Formula & Space group & Case & Method & Formation energy of a close antisite pair [eV] \\
\hline
ZrSb & Pm3̄m, no. 221 & one antimony and one zirconium atom with their lattice sites swapped, charge: 0 & ML-DFT-r2SCAN & 2.32 \\
BePdTiSi & F4̄3m, no. 216 & one palladium and one titanium atom with their lattice sites swapped, charge: 0 & ML-DFT-r2SCAN & 0.72 \\
La₂AgInSe₅ & Pnma, no. 62 & one indium and one silver atom with their lattice sites swapped, charge: 0 & ML-DFT-r2SCAN & 0.76 \\
Nb₅Re₂Ni₄B₁₂W₅ & R3̄m, no. 166 & one boron and one niobium atom with their lattice sites swapped, charge: 0 & ML-DFT-r2SCAN & 6.60 \\
Ti₂Ni₄Al₃ & Pc, no. 7 & one nickel and one titanium atom with their lattice sites swapped, charge: 0 & ML-DFT-r2SCAN & 1.21 \\
ordered Ga₀.₅Al₀.₅P & P4̄m2, no. 115 & one aluminum and one gallium atom with their lattice sites swapped, charge: 0 & ML-DFT-r2SCAN & -0.03 \\
Ba₃Zr₂Ge₂ & Immm, no. 71 & one zirconium and one germanium atom with their lattice sites swapped, charge: 0 & ML-DFT-r2SCAN & 1.89 \\
BaFe₂OS₂ & R3, no. 146 & one sulfur and one iron atom with their lattice sites swapped, charge: 0 & ML-DFT-r2SCAN & 3.99 \\
NbPdTe₂ & P2₁/c, no. 14 & one palladium and one tellurium atom with their lattice sites swapped, charge: 0 & ML-DFT-r2SCAN & 2.47 \\
Fe₃Pd & Pm3̄m, no. 221 & one palladium and one iron atom with their lattice sites swapped, charge: 0 & ML-DFT-r2SCAN & 0.10 \\
YNi₂Zr₃ & P6/mmm, no. 191 & one zirconium and one nickel atom with their lattice sites swapped, charge: 0 & ML-DFT-r2SCAN & 1.80 \\
Co₄IrPt₄ & Cmcm, no. 63 & one platinum and one iridium atom with their lattice sites swapped, charge: 0 & ML-DFT-r2SCAN & -0.05 \\
ordered Ba₁.₇₅Sr₀.₂₅Ge & Pnma, no. 62 & one germanium and one barium atom with their lattice sites swapped, charge: 0 & ML-DFT-r2SCAN & 3.41 \\
Sr₃Pb₂O₇ & Cmcm, no. 63 & one lead and one strontium atom with their lattice sites swapped, charge: 0 & ML-DFT-r2SCAN & 1.97 \\
Ti2Rh3In2 & Imm2 & Ti and In on each other's sites, charge: 0 & ML-DFT-r2SCAN & 0.43 \\
Ni₇TiGe₈ & P1̄, no. 2 & one nickel and one titanium atom with their lattice sites swapped, charge: 0 & ML-DFT-r2SCAN & 1.37 \\
BeN₆O₁₄ & Fdd2, no. 43 & one nitrogen and one beryllium atom with their lattice sites swapped, charge: 0 & ML-DFT-r2SCAN & 2.62 \\
Zr₄FeIr₃ & I4/mmm, no. 139 & one iron and one iridium atom with their lattice sites swapped, charge: 0 & ML-DFT-r2SCAN & -0.12 \\
LaSc₃O₆ & C222₁, no. 20 & one scandium and one lanthanum atom with their lattice sites swapped, charge: 0 & ML-DFT-r2SCAN & 1.59 \\
BaNi₂P₂ & I4/mmm, no. 139 & one barium and one nickel atom with their lattice sites swapped, charge: 0 & ML-DFT-r2SCAN & 6.00 \\
BiNd₃Se₆ & P2₁/m, no. 11 & one bismuth and one neodymium atom with their lattice sites swapped, charge: 0 & ML-r²SCAN+rVV10 & 0.23 \\
Tl₂InAlTe₄ & P4/nbm, no. 125 & one indium and one thallium atom with their lattice sites swapped, charge: 0 & ML-DFT-r2SCAN & 1.18 \\
Y₂MgZnGe₂ & Imm2, no. 44 & one germanium and one zinc atom with their lattice sites swapped, charge: 0 & ML-DFT-r2SCAN & 0.64 \\
Sr₂GaRuO₆ & P2₁/c, no. 14 & one gallium and one ruthenium atom with their lattice sites swapped, charge: 0 & ML-r²SCAN+U & 0.49 \\
Zn3P & P63/mmc & Zn and P on each other's sites, charge: 0 & ML-DFT-r2SCAN & 1.08 \\
Fe6CuSi & P4/mmm & Cu and Si on each other's sites, charge: 0 & ML-DFT-r2SCAN & -0.07 \\
VAl₆Cu & P4/mmm, no. 123 & one copper and one aluminum atom with their lattice sites swapped, charge: 0 & ML-DFT-r2SCAN & 0.26 \\
Ta₂Nb₃B₆ & Cmmm, no. 65 & one boron and one niobium atom with their lattice sites swapped, charge: 0 & ML-DFT-r2SCAN & 8.70 \\
Ca2Th7O16 & R-3 & Ca and Th on each other's sites, charge: 0 & ML-DFT-r2SCAN & 0.77 \\
AuPt & P4/mmm, no. 123 & one gold and one platinum atom with their lattice sites swapped, charge: 0 & ML-DFT-r2SCAN & 0.19 \\
GaPO4 & P-1 & Ga and P on each other's sites, charge: 0 & ML-DFT-r2SCAN & 3.06 \\
Be17Nb2CoSi2Ni & Pnnm & Ni and Co on each other's sites, charge: 0 & ML-DFT-r2SCAN & -0.16 \\